Compound, Symmetry, Theory, Electronic permittivity by r2SCAN
tetragonal MgRbCsGeSe4, I-4, ML-r2SCAN meta-GGA, 4.3